glassy 36.6Al2O3-26La2O3-37.4TiO2 (mol%) was studied in ML-r2SCAN+rVV10 (remark: a learned potential made the glass), where its E_form equals -3.46 eV/atom.
amorphous Fe40Ti38Si22 oxynitride with 38% N was studied in ML-r2SCAN+rVV10 (remark: a learned potential made the glass), where its E_form equals -2.06 eV/atom.
amorphous As5Te65Se30 was studied in ML-r2SCAN+rVV10 (remark: a learned potential made the glass), where its E_form equals 0.10 eV/atom.
glassy 95.3HfO2-4.7Nb2O5 (mol%) was studied in ML-r2SCAN+rVV10 (remark: a learned potential made the glass), where its E_form equals -3.65 eV/atom.
amorphous Te83Ta9Si4La4 oxide was studied in ML-r2SCAN+rVV10 (remark: a learned potential made the glass), where its E_form equals -1.46 eV/atom.
Within ML-r2SCAN+rVV10, amorphous Ge54Hf25Mg21 oxide (remark: a learned potential made the glass) is found to have an E_form of -2.46 eV/atom.
amorphous Zr58Fe20Mo14Al8 oxide was studied in ML-r2SCAN+rVV10 (remark: a learned potential made the glass), where its E_form equals -3.14 eV/atom.
a-AlBCH (atomic ratio Al:B:C:H = 83:6:4:7, mass density 2.258 g cm⁻³) was studied in ML-r2SCAN+rVV10 (remark: a learned potential made the glass), where its E_form equals 0.16 eV/atom.
amorphous Se85Zr15 oxide was studied in ML-r2SCAN+rVV10 (remark: a learned potential made the glass), where its E_form equals -1.44 eV/atom.
Within ML-DFT (r2SCAN), amorphous Ni34Nb41Ti25 (remark: a learned potential made the glass) is found to have an E_form of -0.05 eV/atom.
a-WFeSiB (atomic ratio W:Fe:Si:B = 46:8:6:40) was studied in ML-DFT (r2SCAN) (remark: a learned potential made the glass), where its E_form equals 0.04 eV/atom.
AlZrFeB metallic glass (atomic ratio Al:Zr:Fe:B = 40:19:17:24) was studied in ML-DFT (r2SCAN) (remark: a learned potential made the glass), where its E_form equals -0.19 eV/atom.